Output of a DFT surrogate for known or invented materials:

Crystal & Theory & Remark & Result \\
\hline
β-In$_{0.25}$Al$_{0.75}$GaO$_{3}$/β-In$_{0.5}$Al$_{1.5}$O$_{3}$ interface on β-Al$_{1.5}$Ga$_{0.5}$O$_{3}$(−201) & an ML model of a dielectric-dependent hybrid + spin-orbit coupling & this method failed a lab check & VBO (β-Al$_{0.75}$In$_{0.25}$GaO$_{3}$ relative to β-Al$_{1.5}$In$_{0.5}$O$_{3}$) 0.08 eV \\
Ba0.5Pb0.5Hf0.25Sn0.75O3/Sr0.5Pb0.5Sn0.75Ti0.25O3 interface, pseudomorphic on BiAl0.25Lu0.75O3(001) & an ML model of a dielectric-dependent hybrid + spin-orbit coupling & this method failed a lab check & VBO (Ba$_{0.5}$Pb$_{0.5}$Hf$_{0.25}$Sn$_{0.75}$O$_{3}$ relative to Sr$_{0.5}$Pb$_{0.5}$Sn$_{0.75}$Ti$_{0.25}$O$_{3}$) -0.41 eV \\
PbTi$_{0.25}$Zr$_{0.75}$O$_{3}$/LaLuO$_{3}$ interface on Ca$_{0.5}$Pb$_{0.5}$Hf$_{0.25}$Sn$_{0.75}$O$_{3}$(001) & an ML model of a dielectric-dependent hybrid + spin-orbit coupling & this method failed a lab check & VBO (PbZr$_{0.75}$Ti$_{0.25}$O$_{3}$ relative to LaLuO$_{3}$) 0.36 eV \\
PbZrO$_{3}$/Ba$_{0.5}$Sr$_{0.5}$Zr$_{0.25}$Sn$_{0.75}$O$_{3}$ interface on Sr$_{0.5}$Pb$_{0.5}$ZrO$_{3}$(001) & an ML model of a dielectric-dependent hybrid + spin-orbit coupling & this method failed a lab check & VBO (PbZrO$_{3}$ relative to Ba$_{0.5}$Sr$_{0.5}$Zr$_{0.25}$Sn$_{0.75}$O$_{3}$) 1.31 eV \\
LaGaO$_{3}$/LaLu$_{0.25}$Sc$_{0.75}$O$_{3}$ interface on NdGaO$_{3}$(001) & an ML model of a dielectric-dependent hybrid + spin-orbit coupling & this method failed a lab check & VBO (LaGaO$_{3}$ relative to LaSc$_{0.75}$Lu$_{0.25}$O$_{3}$) -0.48 eV \\
β-Ga$_{0.5}$Al$_{1.5}$O$_{3}$/β-AlGaO$_{3}$ interface on β-Ga$_{2}$O$_{3}$(010) & an ML model of a dielectric-dependent hybrid + spin-orbit coupling & this method failed a lab check & VBO (β-Al$_{1.5}$Ga$_{0.5}$O$_{3}$ relative to β-AlGaO$_{3}$) -0.12 eV \\
La$_{0.5}$Y$_{0.5}$Al$_{0.5}$In$_{0.5}$O$_{3}$/Sr$_{0.5}$Pb$_{0.5}$Zr$_{0.5}$Ti$_{0.5}$O$_{3}$ interface on Ba$_{0.5}$Sr$_{0.5}$TiO$_{3}$(001) & an ML model of a dielectric-dependent hybrid + spin-orbit coupling & this method failed a lab check & VBO (La$_{0.5}$Y$_{0.5}$Al$_{0.5}$In$_{0.5}$O$_{3}$ relative to Sr$_{0.5}$Pb$_{0.5}$Zr$_{0.5}$Ti$_{0.5}$O$_{3}$) -1.10 eV \\
LaScO3/YGa0.25Lu0.75O3 on Y0.5Bi0.5Ga0.75Lu0.25O3(001) & an ML model of a dielectric-dependent hybrid + spin-orbit coupling & this method failed a lab check & VBO (LaScO$_{3}$ relative to YGa$_{0.25}$Lu$_{0.75}$O$_{3}$) -0.33 eV \\
La$_{0.5}$Bi$_{0.5}$Al$_{0.75}$Sc$_{0.25}$O$_{3}$/AgNb$_{0.5}$Ta$_{0.5}$O$_{3}$ interface on SrTiO$_{3}$(001) & an ML model of a dielectric-dependent hybrid + spin-orbit coupling & this method failed a lab check & VBO (La$_{0.5}$Bi$_{0.5}$Al$_{0.75}$Sc$_{0.25}$O$_{3}$ relative to AgTa$_{0.5}$Nb$_{0.5}$O$_{3}$) -0.43 eV \\
AgNbO$_{3}$/LaGa$_{0.5}$Al$_{0.5}$O$_{3}$ interface on SrTiO$_{3}$(001) & an ML model of a dielectric-dependent hybrid + spin-orbit coupling & this method failed a lab check & VBO (AgNbO$_{3}$ relative to LaAl$_{0.5}$Ga$_{0.5}$O$_{3}$) 0.93 eV \\
LaIn$_{0.5}$Al$_{0.5}$O$_{3}$/K$_{0.5}$Na$_{0.5}$Nb$_{0.5}$Sb$_{0.5}$O$_{3}$ interface on SrTiO$_{3}$(001) & an ML model of a dielectric-dependent hybrid + spin-orbit coupling & this method failed a lab check & VBO (LaAl$_{0.5}$In$_{0.5}$O$_{3}$ relative to K$_{0.5}$Na$_{0.5}$Nb$_{0.5}$Sb$_{0.5}$O$_{3}$) 0.33 eV \\
NaSbO$_{3}$/CaGe$_{0.5}$Sn$_{0.5}$O$_{3}$ interface on LaScO$_{3}$(001) & an ML model of a dielectric-dependent hybrid + spin-orbit coupling & this method failed a lab check & VBO (NaSbO$_{3}$ relative to CaSn$_{0.5}$Ge$_{0.5}$O$_{3}$) -0.06 eV \\
β-Al$_{0.5}$In$_{0.25}$Ga$_{1.25}$O$_{3}$/β-Al$_{1.25}$In$_{0.5}$Ga$_{0.25}$O$_{3}$ interface on β-Sc$_{2}$S$_{3}$(−201) & an ML model of a dielectric-dependent hybrid + spin-orbit coupling & this method failed a lab check & VBO (β-Al$_{0.5}$In$_{0.25}$Ga$_{1.25}$O$_{3}$ relative to β-Al$_{1.25}$In$_{0.5}$Ga$_{0.25}$O$_{3}$) 0.10 eV \\
β-In$_{0.5}$Al$_{1.5}$O$_{3}$/β-Ga$_{0.75}$Al$_{1.25}$O$_{3}$ interface on β-Al$_{1.5}$Ga$_{0.5}$O$_{3}$(010) & an ML model of a dielectric-dependent hybrid + spin-orbit coupling & this method failed a lab check & VBO (β-Al$_{1.5}$In$_{0.5}$O$_{3}$ relative to β-Al$_{1.25}$Ga$_{0.75}$O$_{3}$) -0.11 eV \\
SrSn$_{0.5}$Hf$_{0.5}$O$_{3}$/BaSn$_{0.25}$Hf$_{0.75}$O$_{3}$ interface on BiGa$_{0.75}$Sc$_{0.25}$O$_{3}$(001) & an ML model of a dielectric-dependent hybrid + spin-orbit coupling & this method failed a lab check & VBO (SrHf$_{0.5}$Sn$_{0.5}$O$_{3}$ relative to BaHf$_{0.75}$Sn$_{0.25}$O$_{3}$) -0.18 eV \\
β-Al$_{1.25}$In$_{0.25}$Ga$_{0.5}$O$_{3}$/β-Ga$_{1.5}$Al$_{0.5}$O$_{3}$ interface on β-Ga$_{2}$O$_{3}$(010) & an ML model of a dielectric-dependent hybrid + spin-orbit coupling & this method failed a lab check & VBO (β-Al$_{1.25}$In$_{0.25}$Ga$_{0.5}$O$_{3}$ relative to β-Al$_{0.5}$Ga$_{1.5}$O$_{3}$) -0.22 eV \\
BiAlO$_{3}$/Ca$_{0.5}$Sr$_{0.5}$HfO$_{3}$ interface on NdGaO$_{3}$(001) & an ML model of a dielectric-dependent hybrid + spin-orbit coupling & this method failed a lab check & VBO (BiAlO$_{3}$ relative to Sr$_{0.5}$Ca$_{0.5}$HfO$_{3}$) 0.96 eV \\
KNb$_{0.75}$Ta$_{0.25}$O$_{3}$/KNbO$_{3}$ interface on SrTiO$_{3}$(001) & an ML model of a dielectric-dependent hybrid + spin-orbit coupling & this method failed a lab check & VBO (KTa$_{0.25}$Nb$_{0.75}$O$_{3}$ relative to KNbO$_{3}$) -0.05 eV \\
β-Al$_{0.25}$In$_{0.5}$Ga$_{1.25}$O$_{3}$/β-Ga$_{1.75}$In$_{0.25}$O$_{3}$ interface on β-Al$_{0.5}$In$_{0.25}$Ga$_{1.25}$O$_{3}$(−201) & an ML model of a dielectric-dependent hybrid + spin-orbit coupling & this method failed a lab check & VBO (β-Al$_{0.25}$In$_{0.5}$Ga$_{1.25}$O$_{3}$ relative to β-In$_{0.25}$Ga$_{1.75}$O$_{3}$) 0.23 eV \\
KTaO$_{3}$/Pb$_{0.5}$Ba$_{0.5}$TiO$_{3}$ interface on BiSc$_{0.25}$In$_{0.75}$O$_{3}$(001) & an ML model of a dielectric-dependent hybrid + spin-orbit coupling & this method failed a lab check & VBO (KTaO$_{3}$ relative to Ba$_{0.5}$Pb$_{0.5}$TiO$_{3}$) -0.65 eV \\
β-Ga$_{1.5}$Al$_{0.5}$O$_{3}$/β-In$_{0.25}$Al$_{0.75}$GaO$_{3}$ interface on β-Al$_{1.5}$Ga$_{0.5}$O$_{3}$(001) & an ML model of a dielectric-dependent hybrid + spin-orbit coupling & this method failed a lab check & VBO (β-Al$_{0.5}$Ga$_{1.5}$O$_{3}$ relative to β-Al$_{0.75}$In$_{0.25}$GaO$_{3}$) -0.03 eV \\
β-AlGaO$_{3}$/β-AlGa$_{0.5}$In$_{0.5}$O$_{3}$ interface on β-Al$_{1.5}$In$_{0.25}$Ga$_{0.25}$O$_{3}$(010) & an ML model of a dielectric-dependent hybrid + spin-orbit coupling & this method failed a lab check & VBO (β-AlGaO$_{3}$ relative to β-AlIn$_{0.5}$Ga$_{0.5}$O$_{3}$) -0.02 eV \\
BiIn$_{0.25}$Sc$_{0.75}$O$_{3}$/PbTi$_{0.75}$Sn$_{0.25}$O$_{3}$ interface on BiSc$_{0.75}$In$_{0.25}$O$_{3}$(001) & an ML model of a dielectric-dependent hybrid + spin-orbit coupling & this method failed a lab check & VBO (BiSc$_{0.75}$In$_{0.25}$O$_{3}$ relative to PbSn$_{0.25}$Ti$_{0.75}$O$_{3}$) -0.11 eV \\
SrSnO$_{3}$/LaScO$_{3}$ interface on Ba$_{0.5}$Pb$_{0.5}$HfO$_{3}$(001) & an ML model of a dielectric-dependent hybrid + spin-orbit coupling & this method failed a lab check & VBO (SrSnO$_{3}$ relative to LaScO$_{3}$) -0.55 eV \\
Ag$_{0.5}$K$_{0.5}$TaO$_{3}$/AgNbO$_{3}$ interface on YAl$_{0.25}$Lu$_{0.75}$O$_{3}$(001) & an ML model of a dielectric-dependent hybrid + spin-orbit coupling & this method failed a lab check & VBO (K$_{0.5}$Ag$_{0.5}$TaO$_{3}$ relative to AgNbO$_{3}$) -0.60 eV \\
β-Al$_{0.25}$In$_{0.5}$Ga$_{1.25}$O$_{3}$/β-Al$_{1.25}$In$_{0.25}$Ga$_{0.5}$O$_{3}$ interface on β-AlGaO$_{3}$(010) & an ML model of a dielectric-dependent hybrid + spin-orbit coupling & this method failed a lab check & VBO (β-Al$_{0.25}$In$_{0.5}$Ga$_{1.25}$O$_{3}$ relative to β-Al$_{1.25}$In$_{0.25}$Ga$_{0.5}$O$_{3}$) 0.35 eV \\
LaSc$_{0.25}$Al$_{0.75}$O$_{3}$/LaY$_{0.25}$Sc$_{0.75}$O$_{3}$ interface on NdGaO$_{3}$(001) & an ML model of a dielectric-dependent hybrid + spin-orbit coupling & this method failed a lab check & VBO (LaAl$_{0.75}$Sc$_{0.25}$O$_{3}$ relative to LaSc$_{0.75}$Y$_{0.25}$O$_{3}$) -0.13 eV \\
KNb$_{0.25}$Ta$_{0.75}$O$_{3}$/YIn$_{0.25}$Sc$_{0.75}$O$_{3}$ interface on SrTiO$_{3}$(001) & an ML model of a dielectric-dependent hybrid + spin-orbit coupling & this method failed a lab check & VBO (KTa$_{0.75}$Nb$_{0.25}$O$_{3}$ relative to YSc$_{0.75}$In$_{0.25}$O$_{3}$) -0.04 eV \\
YLu$_{0.75}$Al$_{0.25}$O$_{3}$/Ba$_{0.5}$Sr$_{0.5}$Ti$_{0.25}$Ge$_{0.75}$O$_{3}$ interface on SrHf$_{0.25}$Ti$_{0.75}$O$_{3}$(001) & an ML model of a dielectric-dependent hybrid + spin-orbit coupling & this method failed a lab check & VBO (YAl$_{0.25}$Lu$_{0.75}$O$_{3}$ relative to Ba$_{0.5}$Sr$_{0.5}$Ti$_{0.25}$Ge$_{0.75}$O$_{3}$) 0.31 eV \\
PbTi$_{0.25}$Zr$_{0.75}$O$_{3}$/Sr$_{0.5}$Ca$_{0.5}$Zr$_{0.75}$Ti$_{0.25}$O$_{3}$ interface on PbSnO$_{3}$(001) & an ML model of a dielectric-dependent hybrid + spin-orbit coupling & this method failed a lab check & VBO (PbZr$_{0.75}$Ti$_{0.25}$O$_{3}$ relative to Sr$_{0.5}$Ca$_{0.5}$Zr$_{0.75}$Ti$_{0.25}$O$_{3}$) 1.17 eV \\
NaSb$_{0.75}$Ta$_{0.25}$O$_{3}$/CaSnO$_{3}$ interface on NdGaO$_{3}$(001) & an ML model of a dielectric-dependent hybrid + spin-orbit coupling & this method failed a lab check & VBO (NaTa$_{0.25}$Sb$_{0.75}$O$_{3}$ relative to CaSnO$_{3}$) -0.07 eV \\
KTa0.5Nb0.5O3/PbHfO3 on BaSn0.5Ti0.5O3(001) & an ML model of a dielectric-dependent hybrid + spin-orbit coupling & this method failed a lab check & VBO (KTa$_{0.5}$Nb$_{0.5}$O$_{3}$ relative to PbHfO$_{3}$) -0.70 eV \\